Neural-network predictions for real and hypothetical materials (not calculations):

Formula; Symmetry; Functional; Work function [eV]
(021) NdO5Ru2 surface; Pbam, no. 55; ML-r2SCAN; 4.52